A fitted model's guesses for possibly hypothetical materials.

orthorhombic Nb2FeLa [Cmmm] by ML-r²SCAN → predicted band gap with spin-orbit coupling 0.0 eV